Surrogate-model predictions for known or invented materials.

compound; symmetry; system; method; formation enthalpy [eV]
CePd₄RhSb; P4/mmm, tetragonal; neutral Sb-site vacancy, Sb-rich limit; ML-r2SCAN+rVV10; 3.2
AgPd₂Se₄; P2/m, monoclinic; neutral Se-site vacancy, Se-rich limit; ML-r2SCAN+rVV10; 1.4
Ca₄MgSe₅; R3̄m, rhombohedral; neutral Se-site vacancy, Se-rich limit; ML-r2SCAN+rVV10; 5.0
Mg₂O₈V₃; C2/m, monoclinic; neutral vanadium-site vacancy, V-rich limit; ML-r2SCAN+U; 5.5
In₂NiSc₂; I4/mmm, tetragonal; neutral Sc-site vacancy, Sc-rich limit; ML-r2SCAN; 1.9
Tl3Al7S12; P21; neutral S vacancy, S-rich; ML-r2SCAN+rVV10; 3.2
BiIrSc₄; P2₁/m, monoclinic; neutral Bi-site vacancy, Bi-rich limit; ML-r2SCAN; 3.2
Ir₄Nb₃V; Pmmm, orthorhombic; neutral vanadium-site vacancy, V-rich limit; ML-r2SCAN; 2.4
CdNa₂S₂; Ibam, orthorhombic; neutral S-site vacancy, S-rich limit; ML-r2SCAN; 2.7
MgMo₆O₁₂; R3̄, rhombohedral; neutral Mo-site vacancy, Mo-rich limit; ML-r2SCAN; 4.2
SmHfN2; Pnma; neutral N vacancy, N-rich; ML-r2SCAN; 4.0
B₃Cu₂I₂N₃; P321, trigonal; neutral N-site vacancy, N-rich limit; ML-r2SCAN+rVV10; 7.2
Ga₃HgLi₄Pm₂Zr₆; P4/mmm, tetragonal; neutral Li-site vacancy, Li-rich limit; ML-r2SCAN+rVV10; 1.0
Zn3Co10O17; R-3m; neutral O vacancy, O-rich; ML-r2SCAN+U; 3.9
Co₄MgTe₆; Cmcm, orthorhombic; neutral Te-site vacancy, Te-rich limit; ML-r2SCAN; 1.9
C₃NaO₆Zr₆; P3̄1m, trigonal; neutral O-site vacancy, O-rich limit; ML-r2SCAN; 5.9